Estimates, from a fitted model

For each compound: ML-estimated band gap [electron-volts]; ML-estimated thermal conductivity [W/m·K]; ML-estimated modulus of elasticity [gigapascals]; ML-estimated incompressibility [GPa]; ML-estimated heat of formation [eV/atom]
Li3AsSe3: 2.2 1.10 30.2 24 -0.94
NaTl3Ge2F6: 3.4 0.69 29.6 25 -1.91
RbYbHgSe3: 1.7 0.75 36.9 29 -1.31
EuInO3: 3.2 6.7 174 170 -2.72
Al0.8Ga0.2As0.559Sb0.441: 1.5 9.8 89 66 -0.41
Cs3Bi1.42Sb0.58Br9: 2.4 0.236 18.3 13 -1.33
Y25GaO39: 5.9 7.9 177 150 -3.89
Co2HgSe2.4Te1.6: 0.44 1.32 67 60 -0.29
Ba2AgYO4: 3.2 1.88 95 90 -2.72
BiDySe2O: 0.75 1.41 77 67 -1.75
BiNaTe2P2Se3: 1.1 0.68 28.2 27 -0.35
NaInS1.72Se0.28: 2.8 1.25 62 45 -1.07
CaLi3MnSb3: 0.44 1.84 58 37 -0.64
ReNa2Si3Br6Cl12: 2.1 0.78 13.5 11 -1.23
Hf0.9Zr0.1S3: 2.1 4.07 67 46 -1.53
K0.97Rb0.03Br: 7.2 2.81 18.8 15 -2.04